Surrogate-model predictions

ML-predicted HSE06 gives the Cl–Fe complex (Cl_As–Fe_Al) in zinc-blende AlAs (remark: shallow levels aren't counted) a transition level above valence band (+1/0) of 1.72 eV.
ML-predicted HSE06 predicts that P on Se's site next to P on Se's site in 2H-WSe2 (P63/mmc) (remark: shallow levels aren't counted) has a transition level above valence band (0/-1) of 0.47 eV.